Estimates, from a fitted model

Columns: ML-estimated formation enthalpy [eV/atom]; ML-estimated thermal conductivity [W/m·K]; ML-estimated bulk modulus [GPa]
Ge2BiF11 = -2.50 1.0 26
lithium hydride (LiH2) = -0.28 7.7 18
CsH2F3 = -2.17 1.0 13
BiSeCl = -0.67 1.0 30
Ca11O20 (P-1) = -2.34 4.9 110
Ba-Rh compound Ba3Rh11 = -0.12 14 120
CaCd(GeO3)2 = -2.21 4.4 100
Rb6Ce21Te34Cl = -1.74 0.76 34
LiAlH2CO5 = -2.07 2.3 44
europium bromide (EuBr3) = -2.03 1.1 24
La3GaCl12 = -2.48 0.9 34
Cu2Te2Pd10Rh = -0.19 23 150
MgAs3 = -0.31 2.6 44
yttrium bismuth oxide (Y1.8Bi0.2O3) = -3.59 3.3 140
zirconium oxide (Zr3O4) = -3.23 11 190
In-Li compound InLi2 = -0.26 40 30
ScPPt2 = -1.10 12 180
ordered HoSI0.5Cl2.5 = -1.73 0.9 20
platinum selenide (Pt3Se7) = -0.35 3.2 54
manganese cobalt oxide (MnCo2O) = -0.82 31 180
Mo-Ag compound MoAg = 0.26 51 170
BaCuO3 = -1.66 3.0 80
rubidium aluminum chloride (RbAlCl4) = -2.09 0.77 11
Na2HfTe3 = -1.06 0.8 24
Co3H5C4N6 = 0.08 4.9 43
neodymium hafnium fluoride (NdHf2F11) = -4.11 2.2 63
Nb2Fe3Te9S6 = -0.45 1.5 35
CeGe3Sb3 = -0.39 2.7 53
tantalum niobium carbide (Ta0.97Nb0.03C0.994) = -0.75 54 340
Al2Si2O7 = -3.27 10 160
Ca-Ti compound CaTi3 = 0.05 12 63
V11C3O21 = -2.33 4.6 170